Machine-learning estimates, not calculations

- bcc Na(110) grown on L12 CuAu3(111): ML-predicted r2SCAN+rVV10 work of separation 1.62 J/m²
- orthorhombic MoO3(100) grown on rhombohedral PrAlO3(01-12): ML-predicted r2SCAN+rVV10 work of separation 1.35 J/m²
- fcc Al(110) grown on rhombohedral MgB9N(0001): ML-predicted r2SCAN+rVV10 (remark: this method failed a lab check: work of separation) work of separation 1.97 J/m²
- hexagonal PtSn(10-10) grown on L12 ThRh3(100): ML-predicted r2SCAN+rVV10 work of separation 3.6 J/m²